Learned estimates of DFT results (not simulated directly).

* La10Mg5Sn9Rh4 (P-6m2): ML-DFT-r2SCAN shear modulus 34.2 GPa